- NiSb on GaP(110): ML-r2SCAN meta-GGA interface energy 0.9 J/m²
- silicon(111)–iron tetraboride interface, with segregated As: ML-r2SCAN meta-GGA interface energy 1.2 J/m²
- AlGaN2(10-10)–ScPd interface: ML-r2SCAN meta-GGA interface energy -0.6 J/m²
- SiGe(001)–ZrNi3 interface: ML-r2SCAN meta-GGA interface energy 0.4 J/m²
- AlGaAs2(110)–ScPd interface: ML-r2SCAN meta-GGA interface energy 0.1 J/m²
- AlGaN2(0001)–HfRh3 interface: ML-r2SCAN meta-GGA interface energy 1.4 J/m²
- β-Ga2O3(-201)–PtIn2 interface: ML-r2SCAN meta-GGA interface energy 1.3 J/m²
- zinc sulfide (110)–titanium diantimonide interface: ML-r2SCAN meta-GGA interface energy 0.7 J/m²
- gallium nitride (10-10)–tantalum disulfide interface: ML-r2SCAN meta-GGA interface energy 1.3 J/m²
- Y2C on Ge(001): ML-r2SCAN meta-GGA interface energy -1.1 J/m²
- InGaP2(001)–Cu2As interface: ML-r2SCAN meta-GGA interface energy 0.3 J/m²
- germanium(111)–Ti3Ga interface: ML-r2SCAN meta-GGA interface energy 0.0 J/m²